Calculated results with some random noise added

monoclinic ZrO2, H interstitial with one Hf atom in place of a host Zr atom as its nearest neighbour by approximate HSE06 → pair binding energy (Hf_Zr(0) + H_i(-1) → Hf_Zr–H_i(-1)) -0.44 eV
monoclinic HfO2 (space group P21/c), N at a site normally held by O directly beside Lu substituting for Hf by approximate HSE06 → binding energy (positive if they attract) (Lu_Hf(-1) + N_O(-1) → Lu_Hf–N_O(-2)) -0.14 eV
3C-SiC, complex of a nitrogen atom occupying a carbon site and an extra, interstitial hydrogen atom by approximate HSE06 → binding energy (positive if they attract) (N_C(+1) + H_i(+1) → N_C–H_i(+2)) -0.35 eV
diamond cubic Si (space group Fd-3m), Sb at a site normally held by Si immediately neighbouring the Ge_Si substitutional defect by approximate HSE06 → binding energy at E_F = the valence band's top -0.43 eV
BN (space group F-43m), nearest-neighbor pair of a missing N atom and a vacancy on the B site by approximate HSE06 → -1/-2 charge-state transition energy above the VBM 3.21 eV
crystalline InGaZnO4, with Ga and Zn ordered in rows, Zn at a site normally held by Ga as a nearest neighbour of Zn on the Ga sublattice by approximate HSE06 → binding energy, neutral complex from neutral partners 0.14 eV
CaF2 (space group Fm-3m), Sb on interstitial sites in the -1 charge state, fluorite-type by approximate r2SCAN (remark: The lowest form's or the saddle's largest moves, in the smaller cell and then in HSE06, add up to over 0.8 Å, so HSE06's value is less sure) → rate-limiting migration barrier (in all three dimensions) 0.43 eV
wurtzite AlN, complex of germanium at an aluminum site and yttrium on the aluminum site by approximate HSE06 (remark: the host may rearrange around Ge_Al–Y_Al(-2); some electrons of Ge_Al–Y_Al(-2) may be the host's own; a lower state of Ge_Al–Y_Al(-2) may be missing) → fixed-charge binding energy (q = -2) 0.21 eV
bixbyite In2O3, vacancy on the O site by approximate HSE06 (remark: at or just beyond a band edge in HSE06) → transition level above valence band (+1/0) 2.65 eV
cubic InP (space group F-43m), Cd on In's site next to N on P's site by approximate HSE06 → pair binding energy for a Fermi level at the valence band's top 0.42 eV
HfSiO4 (space group I41/amd), Ni(i)^0, zircon-type by approximate r2SCAN → migration enthalpy (along [0 0 1]) 0.23 eV
α-quartz SiO2, O monovacancy as a nearest neighbour of a single N atom replacing O by approximate HSE06 (remark: N_O–v_O(0) has rearranged away from the named sites) → binding energy (positive if they attract) (N_O(0) + v_O(0) → N_O–v_O(0)) 2.01 eV